Estimated by a model fitted to DFT

- hexagonal WN(10-10)/hexagonal BaAgP(10-10) junction: ML-estimated r2SCAN+rVV10 (remark: this method failed a lab check: work of separation) separation work 0.7 J m⁻²
- hexagonal Re(10-10)/tetragonal NbTe4(110) junction: ML-estimated r2SCAN+rVV10 separation work 2.2 J m⁻²
- cubic TiCoSb(110)/rock-salt MgO(100) junction: ML-estimated r2SCAN+rVV10 separation work 0.9 J m⁻²
- trigonal Ti3O(0001)/hexagonal NiAs(10-10) junction: ML-estimated r2SCAN+rVV10 separation work 3.8 J m⁻²